| Crystal | Space group | Method | Remark | Result |
|---|---|---|---|---|
| a-ErTaO4/GaN stack | - | ML-r2SCAN with hybrid band edges | a learned potential made the glass; this method failed a lab check; 4f levels left out | ΔEc (barrier for electrons) 1.60 eV |
| Al15 C8 Nb1 (01-11) | P3m1 | ML-DFT (r2SCAN) | - | work function Φ 3.77 eV |